Compound; Theory; Remark; n-SBH [eV]
NbB(010) [Cmcm]/MgGeAs₂(110) [I-42d] interface, lattice match 2; ML-r2SCAN+rVV10 with HSE06 band edges; this method failed a lab check; 0.79
HoAs(100) [Fm-3m]/K₂Se(111) [Fm-3m] interface; ML-r2SCAN+rVV10 with HSE06 band edges; "this method failed a lab check; 4f levels left out"; 1.41
MoO₂(001) [P4₂/mnm]/Sr₃V₂O₈(01-15) [R-3m] interface, lattice match 2; ML-r2SCAN+rVV10 with HSE06 band edges; this method failed a lab check; 1.35
Pm-3m MgAu(110) on F-43m ZnSe(110); ML-r2SCAN+rVV10 with HSE06 band edges; this method failed a lab check; 0.87
NdZn(100) [Pm-3m]/AgCu₂PS₄(110) [Pmn2₁] interface; ML-r2SCAN+rVV10 with HSE06 band edges; "this method failed a lab check; 4f levels left out"; 1.26
TiSi₂(010) [Cmcm]/Ag₂O(100) [Pn-3m] interface; ML-r2SCAN+rVV10 with HSE06 band edges; this method failed a lab check; -0.07
Fm-3m NdSb(100) on F-43m CdSe(100); ML-r2SCAN+rVV10 with HSE06 band edges; "this method failed a lab check; 4f levels left out"; 0.24
Ag(100) [Fm-3m]/MgBr₂(0001) [P-3m1] interface, lattice match 2; ML-r2SCAN+rVV10 with HSE06 band edges; this method failed a lab check; 1.18